Machine-learned estimates follow: all values approximate what the named method would give, and none is a calculation or measurement. Some random noise has been added.

Estimated HSE06 defect-defect binding energy for La occupying one Si site immediately neighbouring one Zr atom in place of a host Ge atom in SiGe, ordered as zinc blende (the real alloy is random) (remark: all defects neutral): 2.5 eV.
The estimated HSE06 number for the total binding energy (energy released on assembling the neutral cluster from isolated neutral defects) of a vacancy whose nearest neighbours include two Al and one Zn in germanium is 1.7 eV.
For the Li interstitial where HfGe meets SiGe(001) (remark: an idealized interface), the segregation energy at the estimated r2SCAN level of theory is -0.60 eV.
For the relaxed work of separation (cost per unit area of detaching the film, with the impurity on the more favourable face) for the Co(0001)/TaN(110) (rock salt structure) interface after the addition of H at an areal density of 12.9 nm^-2 (remark: this method has passed no lab check, and failed one on pairs that react), the estimated r2SCAN+rVV10 value is about 2.45 J/m².
Estimated r2SCAN predicts the work of separation (relaxed separated slabs minus the joined interface, per unit area, with the impurity on its preferred side) for an overlayer of Rh(111) on YF3(010) (β-YF3 structure) with 1.2e15 atoms/cm² of P at the buried interface (remark: not checked against measurements) to be 0.11 J/m2.
At the estimated r2SCAN level, the segregation energy (dopant energy at the best interface site minus that inside the semiconductor) for Al at a site normally held by Ge sitting between the Ag film and the Ge(110) surface (remark: an idealized interface) is -0.45 eV.
For reference, the estimated r2SCAN dopant segregation energy (best interface site relative to the semiconductor interior, negative if the interface is preferred) for interstitial Zr at the SiGe(001) face beneath a layer of NiSi (remark: an idealized interface) is -3.0 eV.
For a single Pd interstitial at the plane of contact between Au and Si(110) (remark: an idealized interface), the segregation energy (dopant energy at the best interface site minus that inside the semiconductor) expected from estimated r2SCAN is -1.0 eV.
The interface segregation energy (referenced to the dopant inside the semiconductor, negative if the best interface site attracts it) that estimated r2SCAN assigns to one N atom in an interstitial position at the plane of contact between Al and Si(110) (remark: an idealized interface) is about -2.14 eV.
For B-ended W2B(001) (CuAl2 structure) covered first with a sheet density of 9.7e14 S atoms per cm² and then with Au(111) (remark: this method has passed no lab check, and failed one on pairs that react), the relaxed work of separation expected from estimated r2SCAN+rVV10 is 0.4 J/m².
